Predictions of a model fitted to DFT (not simulated directly):

Calculations on the (10-11) surface plane of FeTe2RuWC in R-3m with ML-r2SCAN+rVV10 yield an E_vac − E_F of 4.65 eV.
Calculations on a vacant copper site in lithium copper tantalum sulfide Li2CuTaS4 in P-42m with ML-r2SCAN+rVV10 with HSE06 band edges (remark: further charges may be stable) yield an acceptor level (0/-) above E_v of 0.84 eV.
Calculations on BaSr2Ga33Au3 in P-4m2 with ML-r2SCAN yield an incompressibility of 65 GPa.
With ML-r2SCAN+rVV10, we obtain for the TaAsCl2 homobilayer (remark: this method failed a lab check) a work of adhesion (W_ad) of 0.235 J/m².
With ML-r2SCAN+rVV10, we obtain for glassy Si0.58Ta0.26Zr0.16O1.68N0.3 (remark: a learned potential made the glass) a density of 4.44 g cm⁻³.
Calculations on La2RhGa5 in Cmcm with ML-r2SCAN yield an incompressibility of 82 GPa.
Calculations on PdH in contact with Ge(111) with ML-r2SCAN yield an interfacial energy of -0.40 J/m².
With ML-HSE06, we obtain for an antimony substitutional on nitrogen in calcium gallium nitride Ca6GaN5 in P6_3/mcm (remark: further charges may be stable) an acceptor level (0/-) above E_v of 1.78 eV.
With ML-r2SCAN+rVV10, we obtain for glassy Na21N79 (at.%, mass density 3.274 g cm⁻³) (remark: a learned potential made the glass) an E-modulus of 310 GPa.
With ML-r2SCAN, we obtain for In5Al3 in P63/mcm (remark: without LO-TO splitting) a highest-frequency Γ mode without LO–TO splitting of 257 cm-1.
With ML-r2SCAN, we obtain for the calcium dysprosium scandium oxide Ca21Dy2Sc6O33 in Cmcm (absolute temperature 300 K) a κ_lat without phonon-isotope scattering of 6.5 W/(m·K).
With an ML model of a learned potential, we obtain for glassy Ge26Te11Se38S25 (at.%) a density of 3.64 g cm⁻³.
With an ML model of a dielectric-dependent hybrid+SOC, we obtain for PbTiO3/CaZrO3 on CaTiO3(001) (remark: this method failed a lab check) a hole barrier from PbTiO3 into CaZrO3 of 1.60 eV.
Calculations on cubic ScF3(110) on cubic CaSe(100) with ML-r2SCAN+rVV10 (remark: this method failed a lab check) yield an ideal work of separation (W_sep) of 0.73 J/m².
With ML-HSE06+SOC, we obtain for In0.0625Al0.9375As/In0.1875Al0.0625Ga0.75As0.75Sb0.25 on GaAs(001) (remark: this method failed a lab check) a hole barrier from In0.0625Al0.9375As into In0.1875Al0.0625Ga0.75As0.75Sb0.25 of -0.94 eV.
Calculations on a neutral O vacancy in Lu4Cu4O9 in P21/m (O-rich) with ML-r2SCAN yield a formation energy E_f of 3.10 eV.